Surrogate-model predictions

Formula & Symmetry & System & Theory & Result \\
\hline
zinc-blende GaAs & - & nearest-neighbour configuration of the F_i defect and the C_As substitutional defect & estimated HSE06 & defect-pair binding energy for C_As(-1) + F_i(+1) → C_As–F_i(0) 0.81 eV \\
β-Si3N4 & - & nearest-neighbour configuration of Ge at a site normally held by Si and P on the Si sublattice & ML-predicted HSE06 & binding energy when E_F lies at the valence band's top 0.05 eV \\
wurtzite GaN & - & In_Ga-V_Ga pair & ML-estimated HSE06 & binding energy of the complex formed via In_Ga(0) + v_Ga(-2) → In_Ga–v_Ga(-2) 0.12 eV \\
3C-SiC & F-43m & first-neighbour pair formed by the Br_C substitutional defect and interstitial K & ML-HSE06 & binding energy at E_F = mid-gap -0.97 eV \\